ML estimates for materials that may not exist (not first-principles results)

| Compound | Space group | Functional | Result |
|---|---|---|---|
| Lu2GeSb6PBrO16 | No. 160 | ML-DFT-r2SCAN | shear modulus 29.8 GPa |
| calcium selenate | No. 181 | ML-DFT-r2SCAN | bulk modulus 63 GPa |